Estimates, from a fitted model

For each compound: ML-estimated band gap energy [eV]; ML-estimated volume per atom V₀ [Å³]; ML-estimated static dielectric constant ε(0)
Cr₀.₂₅Y₀.₇₅Se₂: 0.62 23 15.3
Mg(KO)₂: 4.31 17.1 9.4
Zn₀.₉₈Ge₀.₀₂S: 3.58 19.8 8.5
C2CdS5 [Pnma]: 3.41 23 7.3
Ca₂LaTi₂Ge₃N₉: 2.40 13.2 27.1
SmTm₂Cu₆S₇: 1.80 18.1 14.9
YbAsSe₄: 1.07 26 13.9
Na₂Cd(SeO₃)₂: 4.70 14.3 8.3
RbSmSeS: 3.24 30 10.9
Ba₆Lu₂Ti₄O₁₇: 3.67 14.7 34.4
Mg4SI6: 4.41 32 8.4
AgAl₅Se₆: 2.56 24 9.8
Zn5.8GaSn0.2O8: 3.10 11.7 9.1
Mg1.04Cu1.9488Si0.31Ag0.0812Sn0.66Se4 [I-4]: 1.43 23 10.3
Al₀.₀₆Ni₂Se₃O₇.₉₄: 4.04 13.0 7.5
CsPrSb₂O₇: 3.67 15.3 15.4
Na₉Sr₂W₃Se₁₂Br₇: 2.15 29 7.9
Mn₁.₄Fe₀.₆As₂O₇: 3.00 12.7 9.2
LiIn₀.₄Ga₀.₆Se₂: 2.83 24 8.5
Nb0.95Ru0.05O2 [P42/mnm]: 0.44 11.6 29.9
Ba8Ga10B12O41: 4.59 13.0 8.8
Li₆PS₅Br: 3.71 18.9 7.4
As₂Se₅: 1.80 27 11.6
La3Se(ClO2)3 [P63/m]: 4.51 17.3 13.0
KGeCuSe₃: 1.52 26 10.3
Ta1.8Nb0.2PdS6: 0.81 19.3 22.3
Nd₀.₉₅Mo₀.₀₅H₀.₉₂I₂: 2.08 29 9.1
Al₂FeS₄: 1.93 19.0 10.4
AlTlF₆: 5.80 12.7 6.4
NaLa₃(IO₂)₂: 4.80 22 14.2
Al₀.₉Ga₀.₁As₀.₈Sb₀.₂: 1.76 24 11.1
Nb₂Bi₃Se₆Br₁₁: 1.39 30 12.9